# Output of a DFT surrogate for real and hypothetical materials (not simulated directly)

According to ML-r²SCAN+U+rVV10, K$_3$Fe$_2$F$_9$ (space group P$\bar{6}$2c) has an electron effective mass of 43 electron masses.

According to ML-r²SCAN+U, CoCrO4F (space group C2/c) has an electron effective mass of 3.8 electron masses.

According to ML-r²SCAN+rVV10, CsNbOBr4 (space group C2) has an electron effective mass of 2.70 electron masses.

At the ML-r²SCAN level, AgScS$_2$ (space group C2/c) shows an electron effective mass of 0.79 electron masses.

According to ML-r²SCAN, CsNaPtF$_6$ (space group P312) has an electron effective mass of 16.8 electron masses.

At the ML-r²SCAN level, HfTiV4Mo2O20 (space group P1) shows an electron effective mass of 1.81 electron masses.

At the ML-r²SCAN+rVV10 level, CaSe$_2$ (space group P2$_1$) shows an electron effective mass of 0.42 electron masses.

According to ML-r²SCAN+U+rVV10, LaC$_2$O$_4$·2H$_2$O (space group C2/c) has an electron effective mass of 8.7 electron masses.

According to ML-r²SCAN+rVV10, C$_{15}$H$_{13}$ClO$_3$S (space group P2$_1$) has an electron effective mass of 7.8 electron masses.

According to ML-r²SCAN+rVV10, NaLaW$_2$O$_8$ (space group C2/m) has an electron effective mass of 4.0 electron masses.

At the ML-r²SCAN+U level, Li$_4$PdTiO$_6$ (space group C2) shows an electron effective mass of 2.74 electron masses.

According to ML-r²SCAN+rVV10, Rb$_2$K$_3$CuAs$_2$ (space group P6$_3$/mmc) has an electron effective mass of 0.231 electron masses.

According to ML-r²SCAN+rVV10, C20H17N3 (space group P21) has an electron effective mass of 6.6 electron masses.

At the ML-r²SCAN+rVV10 level, Tl$_6$Si$_4$Sn$_3$As$_6$C$_2$O$_{30}$ (space group P$\bar{3}$m1) shows an electron effective mass of 0.75 electron masses.

At the ML-r²SCAN level, Sr$_6$Ir$_5$O$_{15}$ (space group R32) shows an electron effective mass of 15.9 electron masses.

According to ML-r²SCAN, Li$_5$SiAgB$_6$C$_7$ (space group Imma) has an electron effective mass of 0.45 electron masses.

At the ML-r²SCAN level, Ba$_5$Sr$_5$BrN$_5$F$_4$ (space group P$\bar{1}$) shows an electron effective mass of 0.59 electron masses.

According to ML-r²SCAN, BaBiF$_5$ (space group C2/c) has an electron effective mass of 1.74 electron masses.

At the ML-r²SCAN+U level, Mn$_7$Cd$_3$O$_{14}$ (space group P2$_1$) shows an electron effective mass of 4.1 electron masses.

According to ML-r²SCAN, AuIn$_2$S$_3$Cl (space group R$\bar{3}$m) has an electron effective mass of 0.161 electron masses.

At the ML-r²SCAN+rVV10 level, Cs2CaHg2Se4 (space group Cmmm) shows an electron effective mass of 0.29 electron masses.

According to ML-r²SCAN+rVV10, C$_{24}$H$_{24}$CoN (space group I$\bar{4}$2m) has an electron effective mass of 8.2 electron masses.

At the ML-r²SCAN+U level, CsNiScF6 (space group Imma) shows an electron effective mass of 6.1 electron masses.

According to ML-r²SCAN+U+rVV10, KTl2MnCl6 (space group P-1) has an electron effective mass of 5.2 electron masses.